Neural-network predictions for materials that may not exist (not first-principles results).

1. Na<sub>4</sub>InGa<sub>3</sub>Bi<sub>2</sub>Sb<sub>14</sub> in Pm, monoclinic: ML-r2SCAN+rVV10 shear modulus 15.3 GPa
2. Li4H9 in I4/mmm: ML-DFT-r2SCAN shear modulus 20.8 GPa
3. SrNiRuP<sub>2</sub> in I-4m2, tetragonal: ML-DFT-r2SCAN shear modulus 45.1 GPa
4. Mg<sub>3</sub>WN<sub>4</sub> in I-42m, tetragonal: ML-DFT-r2SCAN shear modulus 67 GPa